Values estimated by a neural network for materials that may not exist (not simulated directly).

| crystal | symmetry | theory | interband imaginary permittivity ε″ at 0.75 eV |
|---|---|---|---|
| AuSbSe4 | C2/m, No. 12 | ML-r²SCAN+rVV10 | 14.4 |
| BiScCu3 | Cmcm | ML-DFT (r2SCAN) | 36.2 |
| CuY5Zn6 | P4/mbm | ML-DFT (r2SCAN) | 30.4 |
| V7In16GaCo7Au8 | Cmcm, No. 63 | ML-DFT (r2SCAN) | 41.7 |
| La2H4InAs3 | P-4m2, No. 115 | ML-DFT (r2SCAN) | 5.3 |
| Li-Mg-Ni compound Li3Mg4Ni | Pa-3, No. 205 | ML-DFT (r2SCAN) | 48.2 |
| La-Rh-Al compound LaRh2Al5 | Immm, No. 71 | ML-DFT (r2SCAN) | 45.0 |
| Pd4Zn3Bi8 | I-42m | ML-r²SCAN+rVV10 | 64 |
| YSc2Ta2TiCo5 | Pbam, No. 55 | ML-DFT (r2SCAN) | 27.1 |
| Sr3Ti3Mn12N2O10 | Pc, No. 7 | ML-DFT (r2SCAN) | 11.0 |
| cobalt indium arsenide Co2InAs | P2/m, No. 10 | ML-DFT (r2SCAN) | 31.7 |
| PaSn3P30Pt3Au12 | Amm2 | ML-DFT (r2SCAN) | 7.7 |
| Ge10IrRu8Pt | C2/c, No. 15 | ML-DFT (r2SCAN) | 21.9 |
| Ga-Sn compound GaSn4 | C2/m, No. 12 | ML-DFT (r2SCAN) | 104 |
| GaSiNi2 | P4/mmm, No. 123 | ML-DFT (r2SCAN) | 20.2 |
| Al4In5Pt5 | P-3m1 | ML-DFT (r2SCAN) | 36.3 |
| Ca2Al3Cd18In3Au7 | P1 | ML-DFT (r2SCAN) | 82 |
| Ge3Se2S | C2/m | ML-DFT (r2SCAN) | 15.5 |
| vanadium nickel arsenide VNi4As | F-43m, No. 216 | ML-DFT (r2SCAN) | 62 |
| Ca-Y-Al-Ag compound Ca5Y18Al12Ag25 | P3m1, No. 156 | ML-DFT (r2SCAN) | 52 |
| Tm5LaPb3 | P63/mcm | ML-DFT (r2SCAN) | 27.2 |
| La-Pt-Zn compound LaPt2Zn2 | P4/mmm, No. 123 | ML-DFT (r2SCAN) | 41.6 |
| Ru2PdSe6 | P-31m | ML-r²SCAN+rVV10 | 32.0 |
| Sc-Cu-Zn compound Sc3Cu4Zn4 | Immm, No. 71 | ML-DFT (r2SCAN) | 59 |
| LiCd2SnSb3Pt2 | P-3m1, No. 164 | ML-DFT (r2SCAN) | 34.0 |
| Cu5Mn | Cmmm | ML-DFT (r2SCAN) | 21.3 |
| La2Rh4Al3Sn | P-4m2 | ML-DFT (r2SCAN) | 49.1 |
| lanthanum silver arsenide LaAgAs2 | Fmm2, No. 42 | ML-DFT (r2SCAN) | 7.7 |
| BaCaAl2Ni2Ge8 | Pnnm, No. 58 | ML-DFT (r2SCAN) | 33.6 |
| Hf-Zr-Rh compound Hf2Zr3Rh3 | Immm, No. 71 | ML-DFT (r2SCAN) | 59 |
| Sc-Ag-Sn compound Sc3Ag4Sn4 | Immm, No. 71 | ML-DFT (r2SCAN) | 24.3 |
| Ba-Al-Zn-Ga compound BaAlZn2Ga2 | Immm, No. 71 | ML-DFT (r2SCAN) | 33.0 |